Estimates, from a fitted model

# ML-estimated bulk modulus [GPa]; ML-estimated atomic volume [Å³]; ML-estimated melting point [K]
HoLiSe₂: 44.3 23.1 1700
Rh₂N: 262 11.47 1600
CoInO₃: 204 10.30 1800
GaHI₂: 12.1 31.0 360
MgBiO₃: 122 12.41 1500
RhMo₂: 277 14.82 2100
NiRe₃SO₉: 108 12.36 1300
Cs₂SeBr₆: 14.1 34.1 900
Zn₀.₀₅Pd₁.₉₅Mo₃N: 328 13.18 1700
Co₁₂Ge₇Sm₂: 154 13.67 1500
V₂.₉₂Ta₀.₀₈Si: 176 13.29 2200
Sn₃ScAgZr₂: 95 21.7 1600
InYSe₃: 36.6 27.9 1300
ScAsS4: 27.0 23.0 1000
SnLaI: 33.9 34.2 1300
Co₂SiRh: 246 11.67 1500